Task: estimate the ML-r2SCAN result for Y₃Ni₈Cu (R3m).
Answer: DOS(EF) (with SOC) 0.71 per eV per atom

Q: What does ML-r2SCAN give for Ba₄Ta₆Mn₂Ni₃Au (I4/mmm)?
A: The real part of the dielectric function at 633 nm is 3.3.

Q: What does ML-r2SCAN give for Ag₅ZnHf₄ (C2/m)?
A: The daylight transmittance of a 10 nm film is 25.9 %.

Task: estimate the ML-HSE06 result for the (101) face of Ba₂SrSi₄B₂O₁₄ (I4̄2m) (from the bulk band edges).
Answer: EA 0.08 eV